Estimated by a model fitted to DFT

* Zr₅Si₃(10-10)/antimony selenide (101): estimated r2SCAN+rVV10 (remark: this method failed a lab check: work of separation) work of separation per unit area 2.69 J/m²
* Ni₅Ge₃(100)/lanthanum monosulfide (100): estimated r2SCAN+rVV10 work of separation per unit area 2.08 J/m²
* tin monosulfide (100)/neodymium oxyselenide (0001): estimated r2SCAN+rVV10 work of separation per unit area 0.51 J/m²
* Pnnm NiSb2(101) on P-3m1 Er2O2Se(0001): estimated r2SCAN+rVV10 (remark: this method failed a lab check: work of separation) work of separation per unit area 0.59 J/m²